{"formula": "Ce19AsS36", "sg": "P-3m1, No. 164", "xc": "ML-r2SCAN", "estimated band gap Eg [eV]": 0.2}
{"formula": "C13H8I3CuN2O", "sg": "Pc", "xc": "ML-r2SCAN+rVV10", "estimated band gap Eg [eV]": 1.0}